Estimated by a model fitted to DFT

Compound & Space group & Case & Theory & Result \\
\hline
bixbyite In2O3 & Ia-3 & Ag on In's site next to Zn on In's site & ML-predicted HSE06 & binding energy (positive if they attract) (Ag_In(0) + Zn_In(-1) → Ag_In–Zn_In(-1)) 0.54 eV \\
4H-SiC & P63mc & Si on C's site next to interstitial Cu & surrogate HSE06 & binding energy (positive if they attract) (Si_C(0) + Cu_i(-1) → Si_C–Cu_i(-1)) 0.47 eV \\
diamond cubic Si & Fd-3m & Al on Si's site next to Bi on Si's site & ML-HSE06 & binding energy (positive if they attract) (Fermi level at the conduction band's bottom) 0.64 eV \\
zinc-blende GaAs & F-43m & Sb on Ga's site next to a vacancy of As & surrogate HSE06 & binding energy (positive if they attract) (Sb_Ga(+2) + v_As(-1) → Sb_Ga–v_As(+1)) 1.49 eV \\